Surrogate-model predictions

crystal; method; ideal work of separation (W_sep) [J/m2]
MgAg (110)/Pd4S (110); ML-predicted r²SCAN+rVV10; 3.2